Machine-learning estimates, not calculations

Task: estimate the ML-predicted HSE06 result for a nearest-neighbor F(C)–F(C) pair in 4H-SiC.
Answer: E_b for F(C)^+ + F(C)^+ ⇌ (F(C)-F(C))^2+ (energy cost of separating the pair) 0.93 eV

Q: What does surrogate HSE06 give for a nearest-neighbor Na(Ga)–Ni(i) pair in Ga1 N1?
A: The E_b for Na(Ga)^2- + Ni(i)^+ ⇌ (Na(Ga)-Ni(i))^- (energy cost of separating the pair) is 1.82 eV.

Q: What does surrogate HSE06 give for a nearest-neighbor Fe(Ga)–Mo(Ga) pair in β-Ga2O3?
A: The E_b for Fe(Ga)^- + Mo(Ga)^0 ⇌ (Fe(Ga)-Mo(Ga))^- (energy cost of separating the pair) is 0.05 eV.

Q: What does ML-estimated HSE06 give for a nearest-neighbor Li(Hf)–Sc(Hf) pair in monoclinic HfO2 (P2_1/c, #14) (remark: shallow levels aren't counted)?
A: The trap level E_t − E_v (4-/2-) is 2.08 eV.

Task: estimate the estimated HSE06 result for a nearest-neighbor Sn(Al)–C(i) pair in α-Al2O3 (R-3c, #167) (remark: shallow levels aren't counted).
Answer: trap level E_t − E_v (3+/5+) 1.35 eV

Task: estimate the ML-predicted HSE06 result for a nearest-neighbor B(C)–Zn(C) pair in cubic diamond (C).
Answer: E_b for B(C)^- + Zn(C)^2- ⇌ (B(C)-Zn(C))^3- (energy cost of separating the pair) -3.69 eV